Machine-learning estimates for known or invented materials

| crystal | space group | method | rigidity modulus [GPa] |
|---|---|---|---|
| Ni2YInO7 | Imma, no. 74 | ML-r²SCAN+U | 116 |
| ScOF | Fddd, no. 70 | ML-r2SCAN | 62 |
| Ru3Pt2CdO12 | Cmmm, no. 65 | ML-PBEsol | 82 |
| InCu3Pd4 | I4/mmm, no. 139 | ML-r2SCAN | 51 |